Surrogate-model predictions

Task: estimate the estimated DFT-HSE06 result for a B–H defect pair (B_Ca–Hᵢ) in calcium difluoride in Fm-3m, No. 225.
Answer: binding energy (EF at the CBM, > 0 is attractive) 1.11 eV

Task: estimate the surrogate DFT-HSE06 result for the complex formed by As at the O position and a vanadium interstitial defect in ferroelectric orthorhombic hafnium dioxide (remark: shallow levels aren't counted).
Answer: (+1/0) CTL above the VBM 3.44 eV